Machine-learning estimates, not calculations

Crystal, Method, Work of separation [J/m²]
Ti8C5 (01-15) on Re (10-10), estimated r2SCAN+rVV10, 3.99